Surrogate-model predictions

Compound & Method & Remark & Result \\
\hline
rhombohedral MoS₂(0001) grown on trigonal Si₃N₄(101̄0) & estimated r2SCAN+rVV10 & - & work of interfacial separation 0.7 J m⁻² \\
SrPd₅(0001) grown on Mg(0001) & estimated r2SCAN+rVV10 & - & work of interfacial separation 3.83 J m⁻² \\
Al(110) grown on Nd₂O₃(0001) & estimated r2SCAN+rVV10 & this method failed a lab check: work of separation & work of interfacial separation 1.12 J m⁻² \\
SnS(100) grown on GeSe(001) & estimated r2SCAN+rVV10 & - & work of interfacial separation 0.29 J m⁻² \\
Zn(0001) grown on Ta₃N₅(110) & estimated r2SCAN+rVV10 & this method failed a lab check: work of separation & work of interfacial separation 0.88 J m⁻² \\
I41/a ZrGeO4(001) on Fm-3m SrTe(100) & estimated r2SCAN+rVV10 & - & work of interfacial separation 0.7 J m⁻² \\
MoSi₂(001) grown on LaH₂(110) & estimated r2SCAN+rVV10 & - & work of interfacial separation 1.91 J m⁻² \\
ZnSnP₂(110) grown on CaH₂(011) & estimated r2SCAN+rVV10 & - & work of interfacial separation 1.34 J m⁻² \\
Cu(111) on TaB(111) (CrB structure) & estimated r2SCAN+rVV10 & this method has passed no lab check, and failed one on pairs that react & work of separation (WoS) 3.65 J m⁻² \\
NiSi(011) grown on LaZn₅(101̄0) & estimated r2SCAN+rVV10 & - & work of interfacial separation 2.67 J m⁻² \\
ScF₃(100) grown on MgO(100) & estimated r2SCAN+rVV10 & - & work of interfacial separation 0.38 J m⁻² \\
In(101)–LaPO₄(001) (monazite structure) interface & estimated r2SCAN+rVV10 & this method failed a lab check: a work of adhesion's change between two substrates & work of separation (WoS) 0.46 J m⁻² \\
Im-3m Fe(100) on C2/c Ta2O5(100) & estimated r2SCAN+rVV10 & this method failed a lab check: work of separation & work of interfacial separation 1.83 J m⁻² \\
tetragonal MoO₂(001) grown on fcc Co(110) & estimated r2SCAN+rVV10 & - & work of interfacial separation 2.06 J m⁻² \\
Li(110) grown on Pd₄Se(110) & estimated r2SCAN+rVV10 & - & work of interfacial separation 2.94 J m⁻² \\
InBr(010) grown on BeSiN₂(100) & estimated r2SCAN+rVV10 & - & work of interfacial separation 1.11 J m⁻² \\